Machine-learning estimates, not calculations

crystal	symmetry	case	functional	remark	result
monoclinic hafnium dioxide	P2_1/c	beryllium-fluorine pair (Be_Hf–F_O)	ML-predicted HSE06 hybrid DFT	-	binding energy E_b for Be_Hf^{2-} + F_O^{1+} -> (Be_Hf-F_O)^{1-} (positive = bound) 1.17 eV
anatase titania	I4_1/amd	indium-lithium pair (In_Ti–Li_Ti)	surrogate HSE06 hybrid DFT	-	binding energy E_b for In_Ti^{1-} + Li_Ti^{0} -> (In_Ti-Li_Ti)^{1-} (positive = bound) 0.29 eV
MgO	Fm-3m	As on O's site next to Ge on Mg's site	ML-HSE06 hybrid DFT	-	binding energy E_b for Fermi energy at mid-gap (positive = bound) 2.48 eV
IGZO	P2/m	potassium-lanthanum pair (K_In–La_Ga), chemically ordered alloy	ML-estimated HSE06 hybrid DFT	shallow levels aren't counted	(0/1+) level's depth below the conduction band minimum 2.66 eV